Estimates, from a fitted model

Columns: ML-estimated electronic dielectric constant; ML-estimated thermal conductivity [W/(m K)]; ML-estimated shear modulus [GPa]
Br₂Te₃ | 10.7 0.73 9.3
Ir4WO9 | 8.3 10.3 89
As₂In₉P₇ | 9.8 16.8 32.8
InO₂Tl (R3̄m) | 6.0 2.94 36.3
BaLi₄S₈V₂ | 5.2 1.29 15.7
Zn2Ge (Fm-3m) | 17.2 25.8 34.0
CeO₇Si₂Yb | 3.06 3.43 60
N₂Pt₃ | 15.3 33.6 79
CaSe₃Te (P4₃) | 8.9 0.84 15.8
Ge₂S₄Sb₂Se | 11.3 0.85 18.0
CeMnO₃ | 6.3 3.44 65
Li₀.₉₆Ag₀.₀₄Br | 3.07 1.24 14.9
Al₁₂Ba₂Mg₂O₂₂ | 2.69 3.45 55
F₅Sb | 2.03 2.57 14.5
MnOSbY | 9.2 3.59 34.6
Cd₅Cr₆Hg₆S₁₂Te₈ | 10.0 0.61 19.1
Co₀.₆Cu₀.₄Ga₂S₄ | 6.6 2.80 30.5
MnBi₀.₁₃Sb₁.₈₇Te₄ | 30.2 1.12 16.9
Cs2HBr3 | 2.76 0.57 5.9
Co7BiO12 | 9.7 6.2 86
Al₀.₉₁In₀.₀₉N (P6₃mc) | 4.32 20.5 117
Rb3VSe4 | 4.27 0.73 6.6
CuGe₂O₆Sr | 3.24 3.13 41.0
CsFe(TeO4)2 | 3.72 2.52 34.7
Ca₃NbO₆ | 4.00 2.98 67
N₂Sr₃ | 6.0 2.41 27.1